Machine-learning estimates, not calculations

At the ML-HSE06 level, an aluminum–chlorine defect pair (Al_{C}–Clᵢ) in C in Fd3̄m, No. 227 shows a binding energy Eb (neutral pair from neutral constituents, positive if bound) of 4.13 eV.